Machine-learning estimates, not calculations

compound & system & theory & remark & (+3/+2) level relative to the valence band maximum [eV] \\
\hline
monoclinic HfO2 & (C_Hf–Sn_Hf) defect complex & ML-DFT-HSE06 & shallow levels aren't counted & 0.3 \\